Estimates for ideal, clean interfaces

estimated r2SCAN+rVV10 run on P21/c HfO2(10-1) on I4/mmm Ba2HfS4(001) finished: ideal work of separation (W_sep) = 1.05 J/m^2
estimated r2SCAN+rVV10 run on Fd-3m YIr2(110) on P63/mmc NiSb(0001) finished: ideal work of separation (W_sep) = 3.78 J/m^2
estimated r2SCAN+rVV10 run on cubic Co2MnSi(110) on top of L21 Co2FeGa(100) finished: ideal work of separation (W_sep) = 4.39 J/m^2
estimated r2SCAN+rVV10 run on rhombohedral NiS(11-20) on top of tetragonal CsAgO(110) (remark: this method failed a lab check: work of separation) finished: ideal work of separation (W_sep) = 0.67 J/m^2
estimated r2SCAN+rVV10 run on pyrite-type PdAs2(110) on top of tetragonal TiAlN2(001) [rock salt (100)] finished: ideal work of separation (W_sep) = 1.76 J/m^2
estimated r2SCAN+rVV10 run on Fm-3m ThN(100) on Cmcm TaB(111) finished: ideal work of separation (W_sep) = 2.86 J/m^2
estimated r2SCAN+rVV10 run on B2 PrCd(100) on top of hexagonal Hf5Al3N(10-10) finished: ideal work of separation (W_sep) = 2.47 J/m^2
estimated r2SCAN+rVV10 run on tetragonal HfSiS(001) on top of cubic Laves phase ScNi2(100) finished: ideal work of separation (W_sep) = 2.1 J/m^2
estimated r2SCAN+rVV10 run on rhombohedral Bi3Se4(0001) on top of monoclinic Cu2SiS3(010) (remark: this method failed a lab check: work of separation) finished: ideal work of separation (W_sep) = 0.27 J/m^2
estimated r2SCAN+rVV10 run on P63/mmc WS2(0001) on Fm-3m Na2O(111) finished: ideal work of separation (W_sep) = 0.35 J/m^2
estimated r2SCAN+rVV10 run on tetragonal ZrSiSe(001) on top of tetragonal InGaAs2(001) [zincblende (100)] (remark: this method failed a lab check: work of separation) finished: ideal work of separation (W_sep) = 0.36 J/m^2
estimated r2SCAN+rVV10 run on orthorhombic BiNbO4(100) on top of rhombohedral CaPdF6(01-12) finished: ideal work of separation (W_sep) = 0.65 J/m^2
estimated r2SCAN+rVV10 run on tetragonal TlInSe2(211) on top of rock-salt NiO(100) finished: ideal work of separation (W_sep) = 0.75 J/m^2
estimated r2SCAN+rVV10 run on R-3m YOF(0001) on Pnnm RuSb2(010) finished: ideal work of separation (W_sep) = 0.28 J/m^2
estimated r2SCAN+rVV10 run on cubic Mg2Sn(110) on top of tetragonal CaMoO4(112) finished: ideal work of separation (W_sep) = 0.8 J/m^2
estimated r2SCAN+rVV10 run on orthorhombic YCrO3(001) on top of cubic InAs(110) finished: ideal work of separation (W_sep) = 0.82 J/m^2
estimated r2SCAN+rVV10 run on D0a Cu3Al(100) on top of M'-type GdTaO4(11-1) (remark: this method failed a lab check: work of separation) finished: ideal work of separation (W_sep) = 0.81 J/m^2
estimated r2SCAN+rVV10 run on orthorhombic ZrPtGe(001) on top of tetragonal BaHI(001) (remark: this method failed a lab check: work of separation) finished: ideal work of separation (W_sep) = 0.51 J/m^2
estimated r2SCAN+rVV10 run on face-centered cubic Pt(111) on top of rhombohedral Ni3Se2(01-12) finished: ideal work of separation (W_sep) = 2.07 J/m^2
estimated r2SCAN+rVV10 run on Pm-3m SrTl(100) on Fd-3m ZrW2(100) finished: ideal work of separation (W_sep) = 2.88 J/m^2
estimated r2SCAN+rVV10 run on Fd-3m SrPd2(111) on P63/mmc NbSe2(0001) finished: ideal work of separation (W_sep) = 1.71 J/m^2
estimated r2SCAN+rVV10 run on Ni(111) coating on IrO2(101) (remark: this method has passed no lab check, and failed one on pairs that react) finished: separation work = 3.09 J/m^2
estimated r2SCAN+rVV10 run on CrB-type TaB(111) on top of β-Co(111) finished: ideal work of separation (W_sep) = 4.65 J/m^2
estimated r2SCAN+rVV10 run on rhombohedral MgAl2Se4(0001) on top of cubic AlAs(111)A finished: ideal work of separation (W_sep) = 0.37 J/m^2
estimated r2SCAN+rVV10 run on Hf(0001) coating on baddeleyite-structured ZrO2(111) (remark: this method failed a lab check: a work of adhesion's change between two substrates) finished: separation work = 2.37 J/m^2
estimated r2SCAN+rVV10 run on CuAu-type NbIr(100) on top of orthorhombic AlGaN2(100) [wurtzite (11-20)] (remark: this method failed a lab check: work of separation) finished: ideal work of separation (W_sep) = 3.07 J/m^2
estimated r2SCAN+rVV10 run on trigonal PtSe2(0001) on top of orthorhombic MgSiN2(100) (remark: this method failed a lab check: work of separation) finished: ideal work of separation (W_sep) = 0.66 J/m^2
estimated r2SCAN+rVV10 run on hexagonal Ru(10-10) on top of hexagonal NbN(10-10) finished: ideal work of separation (W_sep) = 3.38 J/m^2
estimated r2SCAN+rVV10 run on monoclinic Ir4Si5(10-1) on top of monoclinic V2O5(001) (remark: this method failed a lab check: work of separation) finished: ideal work of separation (W_sep) = 1.85 J/m^2
estimated r2SCAN+rVV10 run on orthorhombic Pd3B(001) on top of cubic BN(110) (remark: this method failed a lab check: work of separation) finished: ideal work of separation (W_sep) = 1.28 J/m^2
estimated r2SCAN+rVV10 run on CsCl-type ErMg(110) on top of orthorhombic Pd3Te2(010) finished: ideal work of separation (W_sep) = 2.99 J/m^2
estimated r2SCAN+rVV10 run on tetragonal ZnGeP2(110) on top of rhombohedral Ga2O3(01-12) finished: ideal work of separation (W_sep) = 0.94 J/m^2